formula, symmetry, system, functional, remark, result
Co3Si2, Cmcm, (110) surface, ML-DFT-r2SCAN, -, work function 4.83 eV
a-ZrO₂-HfO₂-SiO₂-Lu₂O₃ (molar ratio 41.3:26.1:23.9:8.7), -, -, ML-DFT-r2SCAN, a learned potential made the glass, static dielectric constant 15.6
amorphous Si82Y18 oxynitride with 50% N, -, -, ML-r2SCAN+rVV10, a learned potential made the glass, density 3.28 g/cm³
AgSTeY, "P2₁, No. 4", temperature: 300 K, ML-r2SCAN+rVV10, -, isotopically pure lattice thermal conductivity 1.05 W/(m K)